Estimated by a model fitted to DFT

estimated r2SCAN run on HfO2 in Pca21, N(O) diffusing via V(O) carrying total charge -1, polar orthorhombic finished: diffusion barrier = 2.88 eV
ML-estimated HSE06 run on CaF2, Cl(F) diffusing via V(F), q = +1, fluorite-type finished: activation energy for migration = 1.75 eV
estimated r2SCAN run on TiN in Fm-3m, Sb on Ti moving with a neighbouring V_Ti, rock-salt finished: kinetic barrier to long-range diffusion = 3.8 eV
ML-predicted r2SCAN run on silicon, Si-site Zr with an adjacent Si vacancy [-1] finished: long-range migration barrier = 2.28 eV
ML-HSE06 run on CdTe, Au(i) with charge +1, zinc-blende finished: kinetic barrier to long-range diffusion = 0.5 eV
ML-predicted r2SCAN run on SiC, P interstitial [+1], 3C finished: hopping barrier for long-range diffusion = 1.99 eV
ML-HSE06 run on rutile TiO2, As interstitial in charge state +3 finished: energy barrier for diffusion (excluding formation) = 1.42 eV
surrogate HSE06 run on tetragonal SrTiO3, interstitially diffusing Zn with charge 0 finished: long-range migration barrier = 1.18 eV